According to ML-HSE06+SOC, the AlP0.8125As0.1875/Ge interface, (001) orientation, at the in-plane lattice constant of GaAs0.5P0.5 (remark: this method failed a lab check) has an electron barrier from the first layer into the second of 0.40 eV.

At the ML-r2SCAN level, LiLa2Zn16(21-31) surface (R3m) shows a surface energy of 1.17 J/m2.

According to ML-r2SCAN with HSE06's shift, amorphous Te58Y42 oxide (remark: a learned potential made the glass; this method failed a lab check) has an estimated Tauc gap of 3.81 eV.

According to ML-r2SCAN, V5Ru4Rh (P4/mmm) has an estimated band gap of 0.00 eV.

At the ML-r2SCAN level, Ac3Ga2RhO9 (P-3m1) shows a mean electron mass of 0.66 m_e.

At the ML-r2SCAN+rVV10 level, Al2O3-Ga2O3-SiO2-ZrO2 glass (30.8 mol% Al2O3, 23.1 mol% Ga2O3 and 9.2 mol% ZrO2, balance SiO2) (remark: a learned potential made the glass) shows a Young's modulus of 109 GPa.

According to ML-r2SCAN+rVV10 with HSE06 band edges, a film of Mo (110) on SnO2-terminated BaSnO3 (001) has an electron barrier of -0.57 eV.

At the ML-r2SCAN with HSE06 band edges level, a Nd atom occupying a Pd lattice site in Cl₂OPd₂ (P-1) (remark: further charges may be stable; 4f levels left out) shows a transition level above valence band (+1/0) of 1.55 eV.

According to ML-r2SCAN+rVV10, the (010) surface of Tl2AgVS4 (Fddd) (from the bulk band edges) has an ionization energy of 5.77 eV.

According to ML-r2SCAN, Ag3Au2Mg (R32) has a shear modulus of 27.1 GPa.

At the ML-r2SCAN level, Y2MgGeO6(102) surface (Pmc21) (from the bulk band edges) shows an ionization energy of 6.44 eV.

At the ML model of the study of a defect (r2SCAN, against HSE06's band edges, with one trapped carrier's self-interaction removed) level, the point defect F_S in ZnBeS2 (R3m) (remark: further charges may be stable) shows a defect's formation energy in mid-gap, under the growth that favours it of 1.61 eV.